# Output of a DFT surrogate for possibly hypothetical materials

Within ML-r²SCAN, Cs4PbO4 [P-1, No. 2] is found to have an electronic contribution to the dielectric constant of 3.34.
Within ML-r²SCAN, SrB2O4 [Pccn] is found to have an electronic contribution to the dielectric constant of 2.69.
K2Dy2Mg2SO5 [P63/mmc, No. 194] was studied in ML-r²SCAN, where its optical dielectric constant calculated with r2SCAN equals 3.51.
KCdCl3 [P63/mmc] was studied in ML-HSE, where its electronic contribution to the dielectric constant equals 2.82.
Within ML-HSE, Ba3Sc2Cu2PtO10 [P1, No. 1] is found to have an electronic contribution to the dielectric constant of 4.34.
Within ML-r²SCAN, CsKTiSeS2 [P-1, No. 2] is found to have an optical dielectric constant calculated with r2SCAN of 4.12.
Within ML-HSE, K4Mg15Te10Se5S2 [C2/m, No. 12] is found to have an electronic contribution to the dielectric constant of 4.78.
Ba7Zr(BO3)6 [R-3, No. 148] was studied in ML-HSE, where its electronic contribution to the dielectric constant equals 3.03.
SrYAgSe2S [Cmcm] was studied in ML-r2SCAN and r2SCAN+rVV10, where its electronic contribution to the dielectric constant equals 6.47.
Within ML-HSE06, on the structure from r2SCAN+U, BeAl2TiO6 [Pnma, No. 62] is found to have an electronic contribution to the dielectric constant of 3.80.
Nd4SbO4I [C2/m, No. 12] was studied in ML-r²SCAN, where its optical dielectric constant calculated with r2SCAN equals 7.23.
Within ML-r²SCAN, aluminum orthovanadate [Pa-3, No. 205] is found to have an electronic contribution to the dielectric constant of 2.96.